A fitted model's guesses (not calculations):

1. Ti8Cr2Mo4Pd [P1]: ML-r2SCAN elastic anisotropy (universal index) 0.41
2. Mg₂ThGe₂ [I4/mmm, no. 139]: ML-r2SCAN elastic constant C66 51.3 GPa
3. CuAl₄NaH₆O₄ [C2/c, no. 15]: ML-r2SCAN+rVV10 energy separation to the next conduction band 0.53 eV
4. Sr₂CaGe₃S₉ [P-31m, no. 162]: ML-r2SCAN+SOC spin splitting of the conduction band 0.0 meV